Read every value below as a machine-learned estimate of what the stated method would give, not as a calculation or measurement. Some random noise has been added.

Applied to a vacancy of O next to interstitial Ni in cubic Sc2O3 (Ia-3), estimated HSE06 gives the binding energy (positive if they attract) (between neutral defects) as 2.4 eV.
We consider the Br–Sc complex (Br_{O}–Sc_{i}) in alpha-quartz silica (No. 154), for which the estimated HSE06 binding energy (positive if they attract) (between neutral defects) is about -1.21 eV.
In estimated HSE06, the association energy (positive = bound) for neutral defects associated with Ba on Ge's site next to W on Ge's site in rutile GeO2 (P42/mnm) is 3.0 eV.
For substitutional Ca complexed with substitutional Pd (CaC–PdC) in cubic diamond (C), we find the estimated HSE06 binding energy (positive if they attract) (between neutral defects) to be 3.27 eV.
The estimated HSE06 data give the binding energy (positive if they attract) (between neutral defects) for the vacancy-Br pair (V(O)–Br(O)) in wurtzite BeO (P63mc) as -0.3 eV.
The binding energy (energy cost of separating the pair) for neutral defects that estimated HSE06 assigns to bromine at the arsenic position next to bromine at the arsenic position in zinc-blende AsGa (F-43m, cubic) is -0.20 eV.
For the binding energy (positive if they attract) (between neutral defects) for a C-for-S substitution complexed with an Ag-for-W substitution in 2H-tungsten disulphide (P6₃/mmc), the estimated HSE06 value is 0.9 eV.
Estimated HSE06 predicts the pair binding energy for neutral pair from neutral constituents (energy released on pairing) for the Au_i-O_i associate in wurtzite gallium(III) nitride to be about 1.2 eV.
We report the estimated HSE06 pair dissociation energy (energy needed to split the neutral pair into isolated neutral defects) for the Sb_S substitutional defect as a nearest neighbour of an adsorbed sulfur atom in 1L-WS₂ as 0.4 eV.
[estimated HSE06] The binding energy (positive if they attract) (between neutral defects) for Hf(i)–Zn(i) in ZB indium(III) phosphide is 0.5 eV.
We consider a tellurium–silicon defect pair (Te$_{As}$–Si$_{Ga}$) in As1 Ga1, for which the estimated HSE06 binding energy (positive if they attract) (between neutral defects) is -0.1 eV.
